Ti₂AlC(0001) [P6₃/mmc] with a B₁₃C₂(0001) [R3̄m] overlayer; ML-r²SCAN+rVV10; contact potential Vc 0.55 eV
I41/amd Sn(101) on Pmmn Ag3Sn(100); ML-r²SCAN+rVV10; contact potential Vc -0.33 eV
tin(101) [I4₁/amd] with a PdGa(111) [P2₁3] overlayer; ML-r²SCAN+rVV10; contact potential Vc 0.40 eV
Fd-3m NdPt2(111) on P-62m Pd2Si(0001); ML-r²SCAN+rVV10; contact potential Vc -0.84 eV